ML estimates for materials that may not exist (not simulated directly)

* InTaF6 [Fm-3m]: ML-DFT-r2SCAN effective hole mass 1.55 m₀
* Mo₃Ag–a-ZrO₂ interface: ML-DFT-r2SCAN (remark: a learned potential made the glass; this method failed a lab check) Φ_m,eff 3.98 eV